Within ML-r²SCAN with HSE06 band edges, the Au3Cu/c-BN(110) interface (remark: this method failed a lab check) is found to have a Schottky barrier height for electrons of 2.47 eV.
Within ML-RPBE, the (001) surface plane of TiSrO2 [P4mm] is found to have an E_ads(H) from RPBE of -0.41 eV.